ML-HSE06 predicts that the (110) surface of Pt2In2O7 (Fd-3m) (from the bulk band edges) has an ionization energy of 6.9 eV. ML-r2SCAN predicts that Cu$_{2}$IrRhS$_{8}$ (No. 51) has a shear modulus of 55 GPa. ML-r2SCAN gives BaSr$_{2}$YPd (No. 123) an estimated band gap of 0.0 eV. ML-r2SCAN+rVV10 with HSE06 band edges predicts that monoclinic Ni$_{3}$Sn$_{4}$(100)/trigonal Te(10-10) (remark: this method failed a lab check) has an electron barrier of 0.3 eV. ML-r2SCAN predicts that LaMn$_{2}$Ge$_{2}$ (No. 123) has an estimated band gap of 0.0 eV. ML-r2SCAN+U+rVV10 predicts that CrBr$_{3}$·6H$_{2}$O (No. 167) has a hole mass of 7 m_e. ML-r2SCAN+rVV10 with HSE06 band edges predicts that cubic Rb$_{2}$Te(111) on chalcopyrite AgAlTe$_{2}$(103) has a valence offset (film less substrate) of 0.7 eV. ML-r2SCAN gives the HfGa$_{2}$ (010) surface (No. 63) a work function of 4.2 eV. ML-r2SCAN with hybrid band edges gives amorphous Cd0.9Hf0.1O1.1 on Ga2AsSb (remark: a learned potential made the glass; this method failed a lab check) an electron barrier of -0.6 eV. ML-r2SCAN with HSE06 band edges predicts that the N$_{\mathrm{S}}$ defect in Cu$_{2}$SiS$_{3}$ (No. 36) (remark: further charges may be stable) has a transition level above valence band (0/-1) of 0.3 eV. ML-r2SCAN gives Pd$_{6}$CoTi$_{2}$ (No. 189) a plasma frequency of 2.9 eV. ML-r2SCAN0 predicts that Ca$_{6}$C$_{2}$S$_{5}$O$_{5}$ (No. 16) has a static dielectric constant of 9. ML-r2SCAN gives Y7ZrTiNb7C16 (I4/mmm) a shear modulus of 141 GPa. ML-r2SCAN gives the Sr$_{2}$PtGa (011) surface (No. 11) a work function of 2.4 eV. ML-r2SCAN+rVV10 gives K$_{3}$NbSe$_{4}$ (No. 62) a mean electron effective mass of 2.1 m_e. ML-r2SCAN gives Ba$_{24}$Cr$_{7}$UO$_{48}$ (No. 8) an estimated band gap of 0.5 eV.